Estimates for ideal, clean interfaces

When I4/mcm Mo5Ge3(101) on P63/mmc Nb2GaC(0001) is calculated with ML-r2SCAN+rVV10, the interfacial work of separation is 4.45 J/m².